Machine-learning estimates, not calculations

estimated HSE run on monoclinic HfO2 (P21/c), Cd on Hf's site next to Zr on Hf's site (remark: shallow levels aren't counted) finished: charge-state transition level (+1/0) referenced to the VBM = 0.37 eV
surrogate HSE run on 2H-MoS2 (P6_3/mmc), niobium on the molybdenum site neighboring the chlorine interstitial (remark: shallow levels aren't counted) finished: charge-state transition level (0/-1) referenced to the VBM = 1.28 eV